Crystal & Symmetry & System & Functional & Remark & Result \\
\hline
gallium nitride (10-10) [P6_3mc] on niobium dioxide (100) [I4_1/a] & - & - & ML-r²SCAN+rVV10 with HSE06 band edges & - & band offset VBM(GaN) − VBM(NbO2) -1.26 eV \\
B3VZr & Pmma, orthorhombic & - & ML-r²SCAN & - & formation energy per atom -0.91 eV per atom \\
RbPt3Sb2 & C2/m & (201) surface & ML-r²SCAN & - & surface formation energy 0.50 J m⁻² \\
CrMnO6Te & P2_12_12, orthorhombic & (001) facet & ML-r²SCAN+U+rVV10 & - & ionization energy 7.32 eV \\
LuPd(111) [Pm-3m] contact on tin monosulfide (100) [Pnma] & - & - & ML-r²SCAN+rVV10 with HSE06 band edges & this method failed a lab check & ΦBn 0.24 eV \\
AuC4PdV6 & R-3m, rhombohedral & - & ML-r²SCAN & - & free-carrier plasma frequency 3.34 eV \\
Al2GaNaSb2Te2 & P-4m2, tetragonal & - & ML-HSE & - & predicted band gap 1.33 eV \\
amorphous Ga2O3 on In2AsP & - & - & ML-r²SCAN with hybrid band edges & a learned potential made the glass; this method failed a lab check & conduction band offset (Ga2O3 relative to In2AsP) 0.82 eV \\